Compound & Symmetry & Case & Method & VBM depth below vacuum [eV] \\
\hline
Si$_5$O$_2$Br$_2$ & P2$_1$, #4 & (101) face & ML-r2SCAN & 5.3 \\
IrSbS & P2$_1$3, #198 & (100) face & ML-r2SCAN & 5.1 \\
YScS$_3$ (yttrium scandium sulfide) & Pnma, #62 & (121) face & ML-r2SCAN+rVV10 & 6.3 \\
In$_6$Al$_3$Y$_2$Cs$_{11}$Te$_{22}$ & Imma, #74 & (211) face & ML-r2SCAN+rVV10 & 4.2 \\